| compound | space group | case | theory | remark | result |
|---|---|---|---|---|---|
| Ba2SnWO6 | Pc | - | ML-r²SCAN | - | ρ_calc 7.13 g/cc |
| Ga₂Co₂Ba | I4/mmm | - | ML-r²SCAN | - | unscreened free-carrier plasma energy ħω_p 1.60 eV |
| HBr₃ | P6₃/mcm | - | ML-r²SCAN+rVV10 | - | C11 15 GPa |
| Li₂PaMoP₄O₁₄ | P1 | - | ML-r²SCAN+U shifted to the HSE06 gap | - | Δn(589 nm) 0.033 |
| InAu₄K₅ | P4/mmm | - | ML-r²SCAN | - | product of resistivity and mean free path 25.2 ×10⁻¹⁶ Ω m² |
| Co2V3O8 | R-3m | - | ML-r²SCAN+U | - | bandwidth of spin-wave excitations 55 meV |
| ZnFeIrP₃O₁₂ | R3c | calculated at 300 K | ML-r²SCAN+U | - | median group velocity of heat-carrying phonons 2.86 km s⁻¹ |
| glassy Ti₀.₆₉Nb₀.₃₁ | - | - | ML-r²SCAN | a learned potential made the glass | mean coordination 12.3 |